Predictions of a model fitted to DFT for materials that may not exist (not simulated directly).

MgGeF₄ (I4/mcm) | ML-r²SCAN (remark: without LO-TO splitting) | top optical phonon: 512 cm⁻¹
BiInSe3 (Ama2) | ML-r²SCAN+rVV10 (remark: without LO-TO splitting) | top optical phonon: 207 cm⁻¹
Sc2Mo3O12 (Ia-3d) | ML-r²SCAN (remark: without LO-TO splitting) | top optical phonon: 1014 cm⁻¹
Li₁₀AcAl₂SiTe₁₁ (P-31m) | ML-r²SCAN+rVV10 (remark: without LO-TO splitting) | top optical phonon: 436 cm⁻¹
Zn₂MnFe₃O₈ (C2/m) | ML-r²SCAN+U (remark: without LO-TO splitting) | top optical phonon: 665 cm⁻¹
GdSbO₄ (P6₂22) | ML-r²SCAN (remark: without LO-TO splitting) | top optical phonon: 762 cm⁻¹
BaBi₃Fe₃SnO₁₂ (R3) | ML-r²SCAN+U (remark: without LO-TO splitting) | top optical phonon: 699 cm⁻¹
Gd2HfTaO7F (P-1) | ML-HSE06 (remark: without LO-TO splitting) | top optical phonon: 844 cm⁻¹
C6H5Ba2N (P-1) | ML-r²SCAN+rVV10 (remark: without LO-TO splitting) | top optical phonon: 3223 cm⁻¹
PbSm₂ZrO₇ (P2/c) | ML-r²SCAN (remark: without LO-TO splitting) | top optical phonon: 692 cm⁻¹
MgHgTe₃W₂Se₃ (P1) | ML-r²SCAN (remark: without LO-TO splitting) | top optical phonon: 304 cm⁻¹
Cr₂GaO₆ (P6₃/m) | ML-r²SCAN (remark: without LO-TO splitting) | top optical phonon: 901 cm⁻¹